Estimates, from a fitted model

Columns: ML-estimated energy of formation [eV/atom]; ML-estimated shear modulus [gigapascals]; ML-estimated bulk modulus [gigapascals]; ML-estimated room-temperature thermal conductivity [W/(m K)]; ML-estimated melting point [kelvins]
ordered Mo0.5W0.5O2 | -2.08 110 246 14 1970
Sm3La4 | -0.05 17 31.5 7.9 1194
Ni5Te4 [I4/m] | -0.24 33 76 12 1161
TeO | -0.81 24 33.5 4.3 919
BiO13 | 0.03 10 12.8 1.7 345
CeOs | -0.30 31 119 16 1857
TaRh2 | -0.55 90 263 11 2083
I2O7 | -0.14 24 28.2 5.6 465
PtSe | -0.32 27 104 11 1503
Ce10TiNiSb7 | -1.08 30 60 1.2 1769
TeBr4 | -0.39 5.6 10.4 0.54 451
LaCrAs3 | -0.81 44 96 5.1 1501
As4OSe5 | -0.27 12 17.5 1.0 587
Rb2ZrGe3O9 | -2.41 40 73 2.1 1567
Rb6FePS5Cl3 | -1.48 9 20.2 0.72 863
Rb2TiF6 | -3.44 14 24.2 1.6 849
AuF | -0.55 6.8 28.6 2.0 577
Hf2.86N3.62O0.38 | -1.99 130 237 4.9 2752
KCl0.14Br0.86 | -2.06 8.0 15.8 2.6 971
RhBr2 [Pnnm, orthorhombic] | -0.53 13 27.2 4.2 775
Cs4TiO4 | -2.25 10 28.4 0.70 1054
CdSn | -0.01 9 45.8 63 458
K2CrSe4 [I4/mmm, tetragonal] | -0.88 7.3 16.2 1.0 841
Au2F5 | -1.00 12 27.5 1.5 541
Ce5Sb3 | -1.06 30 56 1.7 2026
Ni(GaBr4)2 | -0.91 7.3 12.8 0.9 527
NaMnO4 | -1.36 12 24.3 2.7 625
K3DyPd3Br12 | -1.30 6.7 14.0 0.65 680
MgH [P6_3/mmc, hexagonal] | -0.12 27 42.5 71 856
SiCd2 | 0.02 33 63 7.4 854
P0.8444B3.3776C | -0.32 200 193 50 2240
Bi2Se1.08Te1.92 | -0.21 19 39.0 1.0 898